Machine-learned estimates follow: all values approximate what the named method would give, and none is a calculation or measurement. Some random noise has been added.

The ML-estimated r²SCAN functional places the relaxed work of separation (cost per unit area of detaching the film, with the impurity on the more favourable face) for the Pb(001)-on-Sn-terminated Zr₂SnC(0001) interface carrying a sheet density of 8.7e14 H atoms per cm² (remark: not checked against measurements) at 0.2 J m⁻².
In the ML-estimated r²SCAN+rVV10 description of Ta(110) in contact with Ti-terminated Ti₅Si₃(0001) across an interface containing 9.8 atoms of N per square nanometre (remark: this method has passed no lab check, and failed one on pairs that react), the relaxed work of separation (cost per unit area of detaching the film, with the impurity on the more favourable face) is 3.6 J m⁻².
Q: What is the ML-estimated r²SCAN separation energy per unit area (after relaxation, impurity kept on the side that minimizes the energy) for the Au(111)/baddeleyite-type HfO₂(1̄11) interface after the addition of 2.3 atoms of S per square nanometre (remark: not checked against measurements)? A: 0.3 J m⁻².
The ML-estimated r²SCAN functional places the relaxed work of separation (cost per unit area of detaching the film, with the impurity on the more favourable face) for Ta(110) in contact with MoSi₂(001) across an interface containing an amount of S equivalent to 0.83 ML (remark: not checked against measurements) at 1.0 J m⁻².
At the ML-estimated r²SCAN+rVV10 level, the relaxed work of adhesion for a layer of Sc(0001) on a substrate of Ta-terminated Ta₂B(001) with 4.0 H atoms per square nanometre sandwiched between them (remark: this method has passed no lab check, and failed one on pairs that react) is 3.3 J m⁻².
